Estimates, from a fitted model

# ML-estimated electron affinity [eV]
RhH$_6$SBr$_3$O$_2$ | 4.19
Cs$_{0.4}$Rb$_{0.6}$F | -0.80
Ba6Tb2Mn3P4S22 | 2.85
ZrPN3 | 3.00
As5Ga6Sb | 4.32
LiSr$_2$AlSn$_4$N$_8$ | 3.22
Ga$_2$AlSb$_3$ | 4.06
Sr3P2 | 2.21
ZnLi$_2$Cs$_2$Sb$_2$ | 1.82
HgKC$_3$S$_3$P$_3$ | 3.31
Ge$_{0.01}$F$_{0.01}$Pb$_{0.99}$S$_{0.99}$ | 3.80
Sn$_{0.9824}$Te$_{0.98}$Se$_{0.02}$ | 4.25
Cr$_2$MnSe$_5$ | 4.84
Pb$_{0.8}$Sn$_{0.2}$Se$_{0.92}$Te$_{0.08}$ | 4.15
intermetallic CsZnPb$_3$ | 2.75
Bi0.2Te3As1.8 | 4.55